Rough figures, taken from calculations and perturbed at random

According to approximate HSE06, substitutional Ca on the Zr sublattice next to F on the O site in monoclinic ZrO2 (remark: the host may rearrange around Ca_Zr–F_O(+1)) has a ε(+1/-1) referenced to the valence band edge of 1.57 eV.

At the approximate HSE06 level, Mg on Si's site next to Si on C's site in 4H-SiC shows a E(-1/-2) − E_VBM of 2.1 eV.